Machine-learning estimates, not calculations

{"formula": "Ir2P(110)/ScAl3(111) junction", "xc": "surrogate r2SCAN+rVV10", "ideal work of separation [J m⁻²]": 3.86}
{"formula": "CuAu(101)/MgSe2(110) junction", "xc": "surrogate r2SCAN+rVV10", "remark": "this method failed a lab check: work of separation", "ideal work of separation [J m⁻²]": 1.18}
{"formula": "Li(110)/Zr(0001) junction", "xc": "surrogate r2SCAN+rVV10", "ideal work of separation [J m⁻²]": 1.95}
{"formula": "K3OI(100)/ferroelectric orthorhombic HfO2(100) junction", "xc": "surrogate r2SCAN+rVV10", "ideal work of separation [J m⁻²]": 2}